{"formula": "In0.125Al0.6875Ga0.1875Sb/In0.9375Al0.0625As0.75P0.25 on GaAs0.25Sb0.75(001)", "xc": "ML-HSE06 + spin-orbit coupling", "remark": "this method failed a lab check", "band offset VBM(In0.125Al0.6875Ga0.1875Sb) − VBM(In0.9375Al0.0625As0.75P0.25) [eV]": 0.6}
{"formula": "GaP0.1875As0.8125/Ga0.5625Al0.4375As interface, strained to GaAs (001)", "xc": "ML-HSE06 + spin-orbit coupling", "remark": "this method failed a lab check", "band offset VBM(GaAs0.8125P0.1875) − VBM(Al0.4375Ga0.5625As) [eV]": 0.2}
{"formula": "Ga0.1875Al0.8125As/Al0.1875Ga0.8125As0.9375Sb0.0625 interface, strained to GaAs (001)", "xc": "ML-HSE06 + spin-orbit coupling", "remark": "this method failed a lab check", "band offset VBM(Al0.8125Ga0.1875As) − VBM(Al0.1875Ga0.8125As0.9375Sb0.0625) [eV]": -0.5}
{"formula": "Al0.9375In0.0625N/Ga0.3125Al0.6875N interface, strained to ZnO (0001)", "xc": "ML-HSE06 + spin-orbit coupling", "remark": "this method failed a lab check", "band offset VBM(In0.0625Al0.9375N) − VBM(Al0.6875Ga0.3125N) [eV]": -0.1}
{"formula": "Sn0.03125Ge0.96875/GaSb0.1875As0.8125 interface, strained to In0.125Al0.875As (001)", "xc": "ML-HSE06 + spin-orbit coupling", "remark": "this method failed a lab check", "band offset VBM(Ge0.96875Sn0.03125) − VBM(GaAs0.8125Sb0.1875) [eV]": 0.4}
{"formula": "In0.1875Al0.625Ga0.1875As/AlAs interface, strained to GaAs (001)", "xc": "ML-HSE06 + spin-orbit coupling", "remark": "this method failed a lab check", "band offset VBM(In0.1875Al0.625Ga0.1875As) − VBM(AlAs) [eV]": 0.3}
{"formula": "Ga0.3125In0.6875As/In0.25Ga0.75As0.5Sb0.5 interface, strained to In0.5Al0.5As (001)", "xc": "ML-HSE06 + spin-orbit coupling", "remark": "this method failed a lab check", "band offset VBM(In0.6875Ga0.3125As) − VBM(In0.25Ga0.75As0.5Sb0.5) [eV]": -0.4}
{"formula": "GaAs0.625P0.375/MgSe on Ge(110)", "xc": "ML-HSE06 + spin-orbit coupling", "remark": "this method failed a lab check", "band offset VBM(GaAs0.625P0.375) − VBM(MgSe) [eV]": 1.7}
{"formula": "In0.1875Al0.8125As0.5P0.5/GaAs interface, strained to In0.1875Ga0.8125As (001)", "xc": "ML-HSE06 + spin-orbit coupling", "remark": "this method failed a lab check", "band offset VBM(In0.1875Al0.8125As0.5P0.5) − VBM(GaAs) [eV]": -0.7}
{"formula": "In0.25Ga0.75As0.1875Sb0.8125/Hg0.5625Zn0.4375S0.8125Te0.1875 interface, strained to ZnTe (001)", "xc": "ML-HSE06 + spin-orbit coupling", "remark": "this method failed a lab check", "band offset VBM(In0.25Ga0.75As0.1875Sb0.8125) − VBM(Hg0.5625Zn0.4375S0.8125Te0.1875) [eV]": 0.9}
{"formula": "Al0.5625In0.4375As/In0.25Al0.75As0.75Sb0.25 interface, strained to InP (001)", "xc": "ML-HSE06 + spin-orbit coupling", "remark": "this method failed a lab check", "band offset VBM(In0.4375Al0.5625As) − VBM(In0.25Al0.75As0.75Sb0.25) [eV]": -0.2}
{"formula": "Ga0.1875In0.8125As/Ga0.5625Al0.4375As interface, strained to GaAs (110)", "xc": "ML-HSE06 + spin-orbit coupling", "remark": "this method failed a lab check", "band offset VBM(In0.8125Ga0.1875As) − VBM(Al0.4375Ga0.5625As) [eV]": 0.6}
{"formula": "Zn0.1875Cd0.8125Se/InP on InP(001)", "xc": "ML-HSE06 + spin-orbit coupling", "remark": "this method failed a lab check", "band offset VBM(Zn0.1875Cd0.8125Se) − VBM(InP) [eV]": -0.3}
{"formula": "AlAs0.5625Sb0.4375/Hg0.125Zn0.875S on InP(001)", "xc": "ML-HSE06 + spin-orbit coupling", "remark": "this method failed a lab check", "band offset VBM(AlAs0.5625Sb0.4375) − VBM(Hg0.125Zn0.875S) [eV]": 1.0}
{"formula": "Ga0.5625In0.4375P/ZnSe interface, strained to ZnTe (001)", "xc": "ML-HSE06 + spin-orbit coupling", "remark": "this method failed a lab check", "band offset VBM(In0.4375Ga0.5625P) − VBM(ZnSe) [eV]": 0.4}
{"formula": "In0.75Al0.25As0.875Sb0.125/Ga0.0625Al0.9375As interface, strained to In0.125Al0.875As (001)", "xc": "ML-HSE06 + spin-orbit coupling", "remark": "this method failed a lab check", "band offset VBM(In0.75Al0.25As0.875Sb0.125) − VBM(Al0.9375Ga0.0625As) [eV]": 0.8}
{"formula": "CdSe/Al0.5Ga0.5As0.375Sb0.625 on CdTe(001)", "xc": "ML-HSE06 + spin-orbit coupling", "remark": "this method failed a lab check", "band offset VBM(CdSe) − VBM(Al0.5Ga0.5As0.375Sb0.625) [eV]": -1.0}
{"formula": "Cd0.6875Zn0.3125Se/Zn0.75Mg0.25S0.125Te0.875 interface, strained to InP (001)", "xc": "ML-HSE06 + spin-orbit coupling", "remark": "this method failed a lab check", "band offset VBM(Zn0.3125Cd0.6875Se) − VBM(Zn0.75Mg0.25S0.125Te0.875) [eV]": -0.7}
{"formula": "Sn0.0625Si0.9375/Ge0.53125Si0.46875 interface, strained to GaAs (110)", "xc": "ML-HSE06 + spin-orbit coupling", "remark": "this method failed a lab check", "band offset VBM(Si0.9375Sn0.0625) − VBM(Si0.46875Ge0.53125) [eV]": -0.2}
{"formula": "GaAs/GaP0.375As0.625 interface, strained to In0.375Ga0.625As (001)", "xc": "ML-HSE06 + spin-orbit coupling", "remark": "this method failed a lab check", "band offset VBM(GaAs) − VBM(GaAs0.625P0.375) [eV]": 0.1}
{"formula": "In0.3125Ga0.6875P0.5625Sb0.4375/Cd0.375Mg0.625S0.25Se0.375Te0.375 interface, strained to GaAs (001)", "xc": "ML-HSE06 + spin-orbit coupling", "remark": "this method failed a lab check", "band offset VBM(In0.3125Ga0.6875P0.5625Sb0.4375) − VBM(Cd0.375Mg0.625S0.25Se0.375Te0.375) [eV]": 1.0}
{"formula": "Ga0.3125Al0.6875As/Al0.75Ga0.25As0.9375Sb0.0625 interface, strained to In0.5625Ga0.4375P (110)", "xc": "ML-HSE06 + spin-orbit coupling", "remark": "this method failed a lab check", "band offset VBM(Al0.6875Ga0.3125As) − VBM(Al0.75Ga0.25As0.9375Sb0.0625) [eV]": -0.1}
{"formula": "Si/Al0.9375Ga0.0625As0.8125P0.1875 interface, strained to GaAs (001)", "xc": "ML-HSE06 + spin-orbit coupling", "remark": "this method failed a lab check", "band offset VBM(Si) − VBM(Al0.9375Ga0.0625As0.8125P0.1875) [eV]": 0.5}
{"formula": "Ge0.53125Si0.46875/Ge0.46875Si0.53125 interface, strained to Si0.75Ge0.25 (110)", "xc": "ML-HSE06 + spin-orbit coupling", "remark": "this method failed a lab check", "band offset VBM(Si0.46875Ge0.53125) − VBM(Si0.53125Ge0.46875) [eV]": 0.1}